According to ML-r2SCAN with hybrid band edges, a-Zr0.7Nb0.3O2.15/4H-SiC (remark: a learned potential made the glass; this method failed a lab check) has an electron barrier of -0.1 eV.
At the ML-r2SCAN with hybrid band edges level, a-Si0.8Lu0.2O1.9/1L MoTe2 (remark: a learned potential made the glass; this method failed a lab check) shows an electron barrier of 2.1 eV.
According to ML-r2SCAN with hybrid band edges, a-Ba0.5Nb0.5O1.27N0.32/4H-SiC (remark: a learned potential made the glass; this method failed a lab check) has an electron barrier of 0.0 eV.
According to ML-r2SCAN with hybrid band edges, a-Zr0.8Al0.2O1.9/InGaAs2 (remark: a learned potential made the glass; this method failed a lab check) has an electron barrier of 2.5 eV.